ML estimates for possibly hypothetical materials:

Calculations on amorphous Ti71P18Lu11 with ML-DFT (r2SCAN) (remark: a learned potential made the glass) yield a mass per unit volume of 5.66 g cm⁻³.
Calculations on S2 Te1 Y2 (space group Immm, orthorhombic) with ML-r2SCAN and r2SCAN+rVV10 yield a high-frequency dielectric constant of 6.06.
With ML-DFT (r2SCAN), we obtain for the (10-12) surface of Sr3ZnRu2O9 (space group P63/mmc) a DFT-r2SCAN adsorption energy of atomic hydrogen of -1.32 eV.
Calculations on the β-AlGaO3/β-AlGa0.5In0.5O3 heterojunction on β-Ga2O3(001) with an ML model of a dielectric-dependent hybrid+SOC (remark: this method failed a lab check) yield a conduction band step from the first layer to the second layer of -0.75 eV.
Calculations on amorphous GaLaO3 on a Ge substrate with ML-r2SCAN with hybrid band edges (remark: a learned potential made the glass; this method failed a lab check) yield a conduction band step from the semiconductor to the insulator of 2.11 eV.
With ML-DFT (r2SCAN), we obtain for the crystalline Nb3PtN4/amorphous ZrO2 interface, interfacial oxygen 7 nm⁻² (remark: a learned potential made the glass; this method failed a lab check) a gate electrode EWF of 5.23 eV.
With ML-DFT (r2SCAN), we obtain for an Ag1 As1 Ca1(10-12) slab (space group P63/mmc, hexagonal) a surface energy γ of 0.72 J/m2.
Calculations on the (0001) surface of Sr24Sn5TiO36 (space group P-3) with ML-DFT (r2SCAN) yield a surface energy γ of 0.78 J/m2.
With ML-DFT (r2SCAN), we obtain for a N8 O6 P6 Ra3(11-21) slab (space group P-3, trigonal) (from the bulk band edges) a valence band maximum below the vacuum level of 5.81 eV.
With ML-DFT (PBEsol), we obtain for an Al5 Ga6 In1 O18(0001) slab (space group P3, trigonal) a valence band maximum below the vacuum level of 6.81 eV.
With ML-DFT (r2SCAN), we obtain for Be2PdCl6 (space group C2/m) (remark: without LO-TO splitting) a highest optical phonon frequency at Γ of 650 cm^-1.
Calculations on MoO2(101) (P42/mnm) on C(111) (Fd-3m) with ML-r2SCAN+rVV10 with HSE06 band edges (remark: this method failed a lab check) yield a Schottky barrier to the conduction band of 4.24 eV.
With ML-r2SCAN+rVV10 with HSE06 band edges, we obtain for the Cd(0001)–monolayer MoSe2 interface (remark: this method failed a lab check) a Schottky barrier to the conduction band of 0.38 eV.
Calculations on F3 O7 Si2 Sr2 V1 (space group Pbcm, orthorhombic) with ML-HSEsol yield an estimated band gap of 4.18 eV.
Calculations on the NiRe/amorphous SiO2 interface with ML-DFT (r2SCAN) (remark: a learned potential made the glass) yield an unrelaxed Wad of 0.80 J/m2.
With ML-DFT (r2SCAN), we obtain for 4H-SiC(0001) covered by OsO2 an interfacial energy per unit area (γ_int) of -3.19 J/m2.